# Output of a DFT surrogate for materials that may not exist

At the ML-r2SCAN level, tetragonal Al5 Ga5 Mn2 Y1 Zr1 in #123 shows a K0 of 93 GPa.
According to ML-r2SCAN, tetragonal Ag1 Cd2 Ga1 Te4 in #121 has a K0 of 42.8 GPa.
According to ML-r2SCAN, monoclinic Ba5 Co2 Cu5 Ir3 P5 in #8 has a K0 of 75 GPa.
According to ML-r2SCAN, monoclinic Co5 Ir1 in #12 has a K0 of 223 GPa.
According to ML-r2SCAN, rhombohedral As1 La2 Sn1 in #166 has a K0 of 56 GPa.
According to ML-r2SCAN, Ba5Co6Sb4O24 in P1 has a K0 of 91 GPa.
According to ML-r²SCAN+rVV10, monoclinic Cs2 Np1 O2 S2 in #12 has a K0 of 28.1 GPa.
According to ML-r2SCAN, monoclinic O9 Ra4 Te3 Zn8 in #12 has a K0 of 67 GPa.
According to ML-r²SCAN+rVV10, triclinic B4 Li6 O12 Zn3 in #2 has a K0 of 87 GPa.
At the ML-r2SCAN level, orthorhombic La1 Pd6 Sr5 in #65 shows a K0 of 48.5 GPa.
At the ML-r²SCAN+rVV10 level, monoclinic C17H12N6O3S2 in #15 shows a K0 of 13.6 GPa.
At the ML-r2SCAN level, tetragonal Hf1 Mn1 Pd14 in #123 shows a K0 of 178 GPa.
According to ML-r2SCAN, La3CuGa10 in Pmmn has a K0 of 77 GPa.
According to ML-r2SCAN, cubic Cu1 F8 Li7 in #225 has a K0 of 74 GPa.
At the ML-r²SCAN+rVV10 level, orthorhombic silver metaborate in #62 shows a K0 of 64 GPa.
According to ML-r²SCAN+rVV10, orthorhombic Ba4 Cd3 Cu8 Rh1 Se8 Te8 in #44 has a K0 of 50.7 GPa.